Machine-learning estimates for known or invented materials (not simulated directly):

We ran ML-r2SCAN+rVV10 on monolayer SnS on Nb2CS2 and found that its unrelaxed work of adhesion is 0.41 J/m2.
We ran ML-r2SCAN+rVV10 on the monolayer Bi2Te3/Ag(110) interface and found that its unrelaxed work of adhesion is 0.84 J/m2.
We ran ML-r2SCAN+rVV10 on monolayer BiOCl on TiTe2 and found that its unrelaxed work of adhesion is 0.22 J/m2.
When the monolayer GaS/RhTe2 interface is calculated with ML-r2SCAN+rVV10, the unrelaxed work of adhesion is 0.24 J/m2.
We ran ML-r2SCAN+rVV10 on the monolayer MoSe2/ZrTe2 interface and found that its unrelaxed work of adhesion is 0.27 J/m2.
We ran ML-r2SCAN+rVV10 on the monolayer HfS2/ZrSiSe interface and found that its unrelaxed work of adhesion is 0.25 J/m2.
We ran ML-r2SCAN+rVV10 on the monolayer PtSe2/Zr(0001) interface and found that its unrelaxed work of adhesion is 3.23 J/m2.
We ran ML-r2SCAN+rVV10 on the monolayer PdSe2/Os(10-10) interface and found that its unrelaxed work of adhesion is 4.60 J/m2.
When the monolayer SnSe2/Cu(100) interface is calculated with ML-r2SCAN+rVV10, the unrelaxed work of adhesion is 3.07 J/m2.
When the monolayer SnS2/Pd(100) interface is calculated with ML-r2SCAN+rVV10, the unrelaxed work of adhesion is 2.22 J/m2.
When the monolayer Bi2Se3/ZrN(100) interface is calculated with ML-r2SCAN+rVV10, the unrelaxed work of adhesion is 1.71 J/m2.
When the monolayer PtSe2/Nb2CS2 interface is calculated with ML-r2SCAN+rVV10, the unrelaxed work of adhesion is 0.31 J/m2.
We ran ML-r2SCAN+rVV10 on the monolayer WSSe (Se side down)/Ta(110) interface and found that its unrelaxed work of adhesion is 1.40 J/m2.
When monolayer SnSe2 on Td-MoTe2 is calculated with ML-r2SCAN+rVV10, the unrelaxed work of adhesion is 0.26 J/m2.
When monolayer GaS on MoSi2(110) is calculated with ML-r2SCAN+rVV10, the unrelaxed work of adhesion is 0.58 J/m2.
We ran ML-r2SCAN+rVV10 on monolayer GeSe on Sn(101) and found that its unrelaxed work of adhesion is 0.51 J/m2.